A machine-learned model estimated all of the following values to approximate the stated functional; they are not calculations or measurements. Some random noise has been added.

Note that the ML-r2SCAN energy of segregation (dopant at the optimal interface site minus dopant in the semiconductor) for a substitutional Si atom in the interfacial region of cobalt disilicide/germanium (001) (remark: an idealized interface) is -0.03 eV.
As for Bi on O's site next to Cl on O's site in wurtzite ZnO (P63mc), the E_bind for neutral defects (> 0 is attractive) with ML-HSE06 comes out at 0.5 eV.
The short answer is that the ML-r2SCAN+rVV10 interfacial work of separation (both surfaces relaxed, impurity retained by the one that binds it more strongly) for the titanium (0001)/Al-terminated Ti2AlC (0001) stack with 1.1e15 atoms/cm² of N between the layers (remark: this method has passed no lab check, and failed one on pairs that react) is about 1.72 J/m2.
The ML-r2SCAN number for the segregation energy (negative when the best interface site is more stable than a site inside the semiconductor) of one Na atom in an interstitial position at the boundary between SiGe (001) and a film of a-Nb0.9Ti0.1O2.45 (remark: an idealized interface; a learned potential made the glass) is about -3.73 eV.
Note that the ML-HSE06 pairing energy (energy released on pairing) for neutral pair from neutral constituents for the Ta–Hf complex (Ta_{Ge}–Hf_{i}) in diamond-cubic germanium (Fd-3m, cubic) is 1.8 eV.
Question: For one Mn atom in an interstitial position at an interface site in the europium disilicide (ThSi2 type)/silicon (001) stack (remark: an idealized interface), what is the minimum segregation energy (interface minus semiconductor interior, at the most favourable site) in ML-r2SCAN? Answer: -2.2 eV.
The predicted relaxed work of separation for a film of titanium nitride (001) on pentamolybdenum trisilicide (101) with a sheet density of 1.3e15 Cl atoms per cm² at the interface (remark: not checked against measurements), using ML-r2SCAN, is about 1.9 J/m2.
In this work, the film-substrate work of separation (including relaxation, with the impurity remaining on the surface where it is more stable) for the platinum (001)/lithium chloride (001) interface after the addition of O at a coverage of 1/4 ML (remark: not checked against measurements) at the ML-r2SCAN level is 0.3 J/m2.
